Calculated results with some random noise added

With approximate DFT-r2SCAN, we obtain for interstitial vanadium diffusion in diamond-cubic carbon (Fd-3m, cubic) (q = 0, unpaired electrons: 1) an Em (3D) of 1.97 eV.
Calculations on the (Sn_Ga + Sn_Ga) complex in monoclinic gallium oxide with approximate DFT-HSE06 yield an E_bind (positive means attraction) for Sn_Ga[1+] + Sn_Ga[1+] → (Sn_Ga-Sn_Ga)[2+] of -0.47 eV.